Surrogate-model predictions

crystal & symmetry & case & functional & remark & result \\
\hline
polar orthorhombic HfO2 & Pca21 & interstitial Hf next to interstitial K & estimated HSE06 & shallow levels aren't counted & -3/-4 ionization level above the VBM 6.06 eV \\
m-ZrO2 & - & P on O's site next to Y on Zr's site & ML-HSE06 & shallow levels aren't counted & transition level above valence band (+1/0) 2.77 eV \\
β-Ga2O3 & C2/m & As replacing a Ga atom paired with Re substituting for Ga & ML-predicted HSE06 & shallow levels aren't counted & +3/+2 charge-state transition energy above the VBM 2.26 eV \\
diamond cubic Si & Fd-3m & interstitial Na adjacent to C at an interstitial site & ML-HSE06 & shallow levels aren't counted & 0/-1 level, VBM-referenced 1.09 eV \\